None of the values below was calculated or measured; each is a machine-learned estimate of what the named method would yield. Some random noise has been added.

In the estimated HSE06 description of a complex of Pt in an interstitial position and Sc in an interstitial position (Pt_i–Sc_i) in zinc-blende Si0.5Ge0.5 (alloy in an ordered configuration), the Eb (energy cost of separating the pair) for neutral defects is 1.0 eV.
For the interfacial dopant segregation energy for an extra chromium atom between lattice sites at the buried interface of Mo<sub>3</sub>Ge-covered Ge(111) (remark: an idealized interface), the estimated r²SCAN value is -2.76 eV.
Estimated HSE06 puts the E_bind (neutral pair from neutral constituents, energy released on pairing) for the Sc-Sc pair (ScSi–ScGe) in zinc-blende SiGe (an ordered alloy) at about 2.2 eV.
The estimated r²SCAN interfacial work of separation for the interface between Ag(111) and VN(001) containing hydrogen at 1/3 monolayer coverage (remark: not checked against measurements) is about 0.9 J m-2.
The short answer is that the estimated HSE06 pairing energy for neutral defects (positive = bound) for the (In(Ge) + Ru(Ge)) complex in zinc-blende SiGe (alloy in an ordered configuration) is 0.33 eV.
The binding energy (neutral defects, positive means attraction) for a La substitutional on Be neighboring a Si substitutional on Be (La_{Be}–Si_{Be}) in wurtzite BeO, according to estimated HSE06, is -0.1 eV.
